Surrogate-model predictions for materials that may not exist (not first-principles results):

We ran ML-r2SCAN+rVV10 shifted to the HSE06 gap on ordered Sr0.5Ca0.5Te0.5Se0.5 in No. 62 and found that its coefficient of direct absorption for 589 nm light is 0.0 per μm.
We ran ML-r2SCAN+rVV10 shifted to the HSE06 gap on FrTlCl2 in R-3m and found that its coefficient of direct absorption for 589 nm light is 0.0 per μm.
We ran ML-r2SCAN+U shifted to the HSE06 gap on Sr2V3BiS4O22 in No. 2 and found that its coefficient of direct absorption for 589 nm light is 0.0 per μm.
When CuCd5H12 in C2/m is calculated with ML-r2SCAN+rVV10 shifted to the HSE06 gap, the coefficient of direct absorption for 589 nm light is 0.0 per μm.
We ran ML-r2SCAN shifted to the HSE06 gap on Rb2PuF6 in No. 71 and found that its coefficient of direct absorption for 589 nm light is 0.0 per μm.
When Sc4Zr3O12 in P1 is calculated with ML-r2SCAN shifted to the HSE06 gap, the coefficient of direct absorption for 589 nm light is 0.0 per μm.
We ran ML-r2SCAN shifted to the HSE06 gap on C14H12F2MgO6 in No. 14 and found that its coefficient of direct absorption for 589 nm light is 0.0 per μm.
When La2Mn4CoO12 in No. 198 is calculated with ML-r2SCAN+U shifted to the HSE06 gap, the coefficient of direct absorption for 589 nm light is 0.0 per μm.
We ran ML-r2SCAN+rVV10 shifted to the HSE06 gap on C17H11B3O3 in No. 4 and found that its coefficient of direct absorption for 589 nm light is 0.0 per μm.
We ran ML-r2SCAN+rVV10 shifted to the HSE06 gap on Si28H28Br2La2N4O10 in No. 2 and found that its coefficient of direct absorption for 589 nm light is 0.0 per μm.
When NaRb2WF6 in No. 12 is calculated with ML-r2SCAN+U shifted to the HSE06 gap, the coefficient of direct absorption for 589 nm light is 0.0 per μm.
When K6ThMg3Br14Cl2 in C2/m is calculated with ML-r2SCAN+rVV10 shifted to the HSE06 gap, the coefficient of direct absorption for 589 nm light is 0.0 per μm.
We ran ML-r2SCAN+rVV10 shifted to the HSE06 gap on KLiThSe3 in No. 63 and found that its coefficient of direct absorption for 589 nm light is 0.0 per μm.
When Sr2Er2Se5 in No. 164 is calculated with ML-r2SCAN shifted to the HSE06 gap + SOC, the coefficient of direct absorption for 589 nm light is 0.0 per μm.
We ran ML-r2SCAN+rVV10 shifted to the HSE06 gap on KMn2NpCl8 in R-3 and found that its coefficient of direct absorption for 589 nm light is 0.0 per μm.
We ran ML-r2SCAN shifted to the HSE06 gap on BaCaMgF6 in No. 163 and found that its coefficient of direct absorption for 589 nm light is 0.0 per μm.
We ran ML-r2SCAN+rVV10 shifted to the HSE06 gap on AlCrAu2O6F7 in Pmc21 and found that its coefficient of direct absorption for 589 nm light is 0.0 per μm.
We ran ML-r2SCAN+rVV10 shifted to the HSE06 gap on K4Hf2(O2)F10 in Pnnm and found that its coefficient of direct absorption for 589 nm light is 0.0 per μm.
When Sr3LaAlO6 in No. 167 is calculated with ML-r2SCAN shifted to the HSE06 gap, the coefficient of direct absorption for 589 nm light is 0.0 per μm.
When Fr2RbNiF6 in No. 1 is calculated with ML-r2SCAN+U shifted to the HSE06 gap, the coefficient of direct absorption for 589 nm light is 0.0 per μm.
When Rb2NaBiBr6 in No. 225 is calculated with ML-r2SCAN+rVV10 shifted to the HSE06 gap, the coefficient of direct absorption for 589 nm light is 0.0 per μm.
When UTiO4 in No. 13 is calculated with ML-r2SCAN shifted to the HSE06 gap, the coefficient of direct absorption for 589 nm light is 1.6 per μm.
When RbKVSe2S in No. 12 is calculated with ML-r2SCAN+rVV10 shifted to the HSE06 gap, the coefficient of direct absorption for 589 nm light is 0.1 per μm.
When CsWCl6 (cesium hexachlorotungstate(V)) in No. 15 is calculated with ML-r2SCAN+U+rVV10 shifted to the HSE06 gap, the coefficient of direct absorption for 589 nm light is 0.7 per μm.